{"compound": "cesium gadolinium hafnium sulfide CsGdHfS4", "space_group": "P212121", "method": "ML-r²SCAN+rVV10", "hole mass [m_e]": 1.3}
{"compound": "cesium rhodium fluoride CsRhF5", "space_group": "Imma", "method": "ML-r²SCAN", "remark": "without LO-TO splitting", "top optical phonon [cm-1]": 640}
{"compound": "Cd0.9375Mg0.0625Te/In0.3125Ga0.6875P on CdTe(001)", "method": "ML-HSE06 + SOC", "remark": "this method failed a lab check", "electron barrier from the first layer into the second [eV]": -0.7}
{"compound": "indium tantalum oxide InTaO4", "space_group": "P2/c", "system": "O self-interstitial (O(i))", "method": "ML-HSE06", "remark": "further charges may be stable", "transition level above valence band (+1/0) [eV]": 1.1}
{"compound": "Ba2CaBN3", "space_group": "P4/mmm", "system": "La on the Ba site (La(Ba))", "method": "ML-DD-RSH-CAM", "remark": "further charges may be stable", "transition level above valence band (+1/0) [eV]": 2.1}
{"compound": "Sc2TiNi3PdAs4", "space_group": "Pm", "method": "ML-r²SCAN", "plasma frequency [eV]": 1.2}
{"compound": "amorphous SiO2 covered by CdPd", "method": "ML-r²SCAN", "remark": "a learned potential made the glass; this method failed a lab check", "effective work function [eV]": 3.9}
{"compound": "Fr6In4PCl21", "space_group": "P63/mmc", "method": "ML-r²SCAN and r²SCAN+rVV10", "electronic permittivity": 3.0}
{"compound": "Hf2Ni on H-terminated diamond(110)", "method": "ML-r²SCAN with HSE06 band edges", "remark": "this method failed a lab check", "electron barrier [eV]": 4.7}
{"compound": "Mo-V-Ni compound MoV4Ni", "space_group": "F-43m", "method": "ML-r²SCAN", "shear modulus [GPa]": 82}
{"compound": "Zn3Ga6Pt2", "space_group": "P-1", "method": "ML-r²SCAN", "shear modulus [GPa]": 31}
{"compound": "Mg4Ti2NiPd3Rh6", "space_group": "P31m", "method": "ML-r²SCAN", "plasma frequency [eV]": 3.3}